compound & space group & method & work function [eV] \\
\hline
ZrPr$_{2}$(20-1) & No. 12 & ML-r²SCAN & 3.11 \\